Estimates, from a fitted model

# ML-estimated band-gap energy [eV]; ML-estimated relative permittivity; ML-estimated hardness [GPa]; ML-estimated Debye temperature Θ_D [K]; ML-estimated formation enthalpy per atom [eV/atom]
BaCeAgS3 is 2.10, 15.0, 2.16, 241, -1.91
CsNa2PSe4 is 2.59, 8.6, 1.08, 157, -0.97
I-42d Ga2Ge0.8Sn0.2S is 1.37, 15.6, 4.24, 309, -0.42
praseodymium yttrium oxide (PrYO<sub>3</sub>) is 5.32, 23.2, 7.6, 442, -3.84
CsZr0.29W1.71O6 is 3.45, 25.5, 4.72, 282, -2.42
R3m Na<sub>3</sub>B<sub>6</sub>BrTe<sub>10</sub> is 1.80, 10.3, 2.14, 169, -0.27
Na6Yb2SiSe8 is 1.79, 11.0, 1.89, 207, -1.43
zinc gallium oxide (Zn<sub>3</sub>Ga<sub>4</sub>O<sub>9</sub>) is 3.95, 9.8, 9.9, 511, -2.11
Mg0.08Zn0.92Te is 2.36, 9.9, 1.34, 221, -0.63
MgSnP2 is 1.92, 10.8, 4.84, 346, -0.42
dysprosium beryllium silver phosphide (DyBeAgP<sub>2</sub>) is 0.86, 21.2, 5.1, 342, -0.82
LiIn(SiSe3)2 is 2.36, 10.3, 2.51, 217, -0.74
calcium magnesium zinc nitride (CaMg<sub>1.48</sub>Zn<sub>0.52</sub>N<sub>2</sub>) is 2.83, 16.1, 7.9, 592, -0.90
Ba<sub>2</sub>TeO<sub>4</sub> is 3.69, 13.0, 3.09, 237, -2.43
P4<sub>2</sub>/nbc NaLa(Te<sub>2</sub>O<sub>5</sub>)<sub>2</sub> is 3.87, 17.1, 3.56, 255, -1.73
Ta<sub>2</sub>SiTe<sub>4</sub> is 0.23, 22.5, 3.11, 189, -0.47